# Approximate values from a learned model for known or invented materials

| Formula | Space group | Functional | Formation energy [eV/atom] |
|---|---|---|---|
| Sn17O6N14 | No. 4 | ML-r²SCAN | -0.39 |